## Ta₃CGa (space group #63)
ML-DFT (r2SCAN) results
reflectance (550 nm): 51.8 %